Neural-network predictions for real and hypothetical materials.

When AuCrI4 (gold chromium iodide) in I4/mcm is calculated with ML-r²SCAN+U, the in-plane (ab) hole effective mass is 1.35 m_0.

We ran ML-r²SCAN+rVV10 on Na3YTaInCl12 in I-4m2 and found that its in-plane (ab) hole effective mass is 3.08 m_0.

When Ti3Zn2CrSbO11 in P42nm is calculated with ML-r²SCAN+U, the in-plane (ab) hole effective mass is 4.9 m_0.

We ran ML-r²SCAN+rVV10 on Rb2TlCrTe4 (rubidium thallium chromium telluride) in I-42m and found that its in-plane (ab) hole effective mass is 0.92 m_0.

We ran ML-r2SCAN on Cs8Rb2ClF15 in I4/m and found that its in-plane (ab) hole effective mass is 16.6 m_0.

When CsCr(SeO4)2 in P-3 is calculated with ML-r²SCAN+U, the in-plane (ab) hole effective mass is 14.3 m_0.

We ran ML-r²SCAN+rVV10 on BaSc2Hf4Se12 (barium scandium hafnium selenide) in P-31m and found that its in-plane (ab) hole effective mass is 0.51 m_0.

We ran ML-r²SCAN+U on SrMnNb2O8 (strontium manganese niobium oxide) in P-3 and found that its in-plane (ab) hole effective mass is 5.0 m_0.

We ran ML-r²SCAN+rVV10 on LaSeF in P6_3/mmc and found that its in-plane (ab) hole effective mass is 1.13 m_0.

When LaAg2BiO2Te2 in P4mm is calculated with ML-r2SCAN, the in-plane (ab) hole effective mass is 0.49 m_0.

When SrC3O4Cl3 in I4mm is calculated with ML-r²SCAN+rVV10, the in-plane (ab) hole effective mass is 9.3 m_0.

We ran ML-r²SCAN+rVV10 on KNaTl2S2 (potassium sodium thallium sulfide) in P-4m2 and found that its in-plane (ab) hole effective mass is 0.84 m_0.